Neural-network predictions for real and hypothetical materials (not simulated directly):

| Compound | Symmetry | Case | Method | Ionization energy [eV] |
|---|---|---|---|---|
| NaAlGe2O6 | C2/c | (11-1) surface | ML-r2SCAN | 7.1 |
| rhombohedral Na2Ba3Sr3Ca2B6N12(01-18) slab | R-3m | - | ML-r2SCAN | 2.6 |
| orthorhombic rubidium beryllium fluoride (Rb3Be2F7) | Cmc21 | (010) facet | ML-r2SCAN | 7.1 |
| monoclinic silver scandium oxide (Ag2ScO4) | C2/c | (22-1) facet | ML-r²SCAN+U | 6.0 |
| monoclinic Ba4Mo2SeO15(10-2) slab | P21 | - | ML-r2SCAN | 5.7 |
| rhombohedral copper beryllium nitride (CuBe4N3) | R-3m | (01-18) facet | ML-r²SCAN+rVV10 | 3.9 |
| monoclinic copper technetium oxide (CuTcO3) | Cc | (101) facet | ML-r²SCAN+U | 5.5 |
| Al4SnAs2Te | I-42m | (102) surface | ML-r²SCAN+rVV10 | 5.2 |
| monoclinic potassium magnesium platinum oxide (K2MgPtO4) | P2/c | (10-1) facet | ML-r2SCAN | 3.0 |
| monoclinic ordered Sr0.5Ca0.5I2(100) slab | C2/m | - | ML-r2SCAN | 6.9 |
| zinc blende beryllia(110) slab | - | - | ML-r2SCAN | 7.5 |
| orthorhombic SiRhF7(010) slab | Pmn21 | - | ML-r²SCAN+rVV10 | 9.1 |